Machine-learning estimates for possibly hypothetical materials:

CsPaP2 in No. 166 by ML-r2SCAN shifted to the HSE06 gap -> ordinary index no at 589 nm (E ⊥ c) 4.3
H7NbN4 in No. 137 by ML-r2SCAN shifted to the HSE06 gap -> ordinary index no at 589 nm (E ⊥ c) 2.0
Sr4Ta2O9 in No. 165 by ML-r2SCAN shifted to the HSE06 gap -> ordinary index no at 589 nm (E ⊥ c) 1.9
K4UO5 in No. 79 by ML-r2SCAN shifted to the HSE06 gap+SOC -> ordinary index no at 589 nm (E ⊥ c) 1.8
FrCl2 in No. 139 by ML-r2SCAN+rVV10 shifted to the HSE06 gap -> ordinary index no at 589 nm (E ⊥ c) 1.6
cobalt trifluoride (CoF3) in No. 167 by ML-r2SCAN shifted to the HSE06 gap -> ordinary index no at 589 nm (E ⊥ c) 1.8
LiVIn2CoF12 in No. 102 by ML-r2SCAN+U shifted to the HSE06 gap -> ordinary index no at 589 nm (E ⊥ c) 1.5
Rb3Ta2SbN6 in No. 166 by ML-r2SCAN shifted to the HSE06 gap -> ordinary index no at 589 nm (E ⊥ c) 2.8
ScCsGeCl6 in No. 149 by ML-r2SCAN+rVV10 shifted to the HSE06 gap -> ordinary index no at 589 nm (E ⊥ c) 1.9
K5S3 in No. 87 by ML-r2SCAN+rVV10 shifted to the HSE06 gap -> ordinary index no at 589 nm (E ⊥ c) 1.9
Cd2Sc2Se4S in No. 164 by ML-r2SCAN+rVV10 shifted to the HSE06 gap -> ordinary index no at 589 nm (E ⊥ c) 3.1
CaOF in No. 166 by ML-r2SCAN+U shifted to the HSE06 gap -> ordinary index no at 589 nm (E ⊥ c) 1.6
KBi2PaS6 in No. 146 by ML-r2SCAN+rVV10 shifted to the HSE06 gap -> ordinary index no at 589 nm (E ⊥ c) 3.1
FRbSc2O8 in No. 164 by ML-r2SCAN shifted to the HSE06 gap -> ordinary index no at 589 nm (E ⊥ c) 1.6
RbKPaBr6 in No. 163 by ML-r2SCAN+rVV10 shifted to the HSE06 gap -> ordinary index no at 589 nm (E ⊥ c) 1.7
Sr3Ti2O7 in No. 139 by ML-r2SCAN shifted to the HSE06 gap -> ordinary index no at 589 nm (E ⊥ c) 2.2
CaCdSn2P4 in No. 82 by ML-r2SCAN+rVV10 shifted to the HSE06 gap -> ordinary index no at 589 nm (E ⊥ c) 3.6
AgCaScCl6 in P-31c by ML-r2SCAN+rVV10 shifted to the HSE06 gap -> ordinary index no at 589 nm (E ⊥ c) 1.9
KRb2Na3S3 in No. 116 by ML-r2SCAN+rVV10 shifted to the HSE06 gap -> ordinary index no at 589 nm (E ⊥ c) 1.9
Na5TbW4O16 in No. 88 by ML-r2SCAN shifted to the HSE06 gap -> ordinary index no at 589 nm (E ⊥ c) 1.9
TlZnIrF6 in P-31c by ML-r2SCAN shifted to the HSE06 gap -> ordinary index no at 589 nm (E ⊥ c) 1.7
NaNi(SO4)2 in No. 147 by ML-r2SCAN+U shifted to the HSE06 gap -> ordinary index no at 589 nm (E ⊥ c) 1.4
Ag2Ta4O11 in No. 167 by ML-r2SCAN shifted to the HSE06 gap -> ordinary index no at 589 nm (E ⊥ c) 2.3
K4USe5 in I4 by ML-r2SCAN shifted to the HSE06 gap+SOC -> ordinary index no at 589 nm (E ⊥ c) 2.7
SrCaRu2O8 in P-3m1 by ML-r2SCAN shifted to the HSE06 gap -> ordinary index no at 589 nm (E ⊥ c) 2.1
Tl4SnS3 in No. 140 by ML-r2SCAN+rVV10 shifted to the HSE06 gap -> ordinary index no at 589 nm (E ⊥ c) 4.6
SrAl4Sb2O12 in No. 87 by ML-r2SCAN shifted to the HSE06 gap -> ordinary index no at 589 nm (E ⊥ c) 1.8
Mg14CrLaO16 in No. 123 by ML-r2SCAN+U shifted to the HSE06 gap -> ordinary index no at 589 nm (E ⊥ c) 1.8
Tl2LiRuCl6 in No. 164 by ML-r2SCAN+rVV10 shifted to the HSE06 gap -> ordinary index no at 589 nm (E ⊥ c) 2.1
RbTl2In3F12 in No. 166 by ML-r2SCAN shifted to the HSE06 gap -> ordinary index no at 589 nm (E ⊥ c) 1.6
Ag2N4O11 in No. 161 by ML-r2SCAN shifted to the HSE06 gap -> ordinary index no at 589 nm (E ⊥ c) 1.8
LiMnIO6 in P312 by ML-r2SCAN shifted to the HSE06 gap -> ordinary index no at 589 nm (E ⊥ c) 2.2